| formula | space group | theory | remark | highest Γ-point phonon frequency [cm^-1] |
|---|---|---|---|---|
| Mn2GeS4 | Pnma | ML-r²SCAN+rVV10 | without LO-TO splitting | 413 |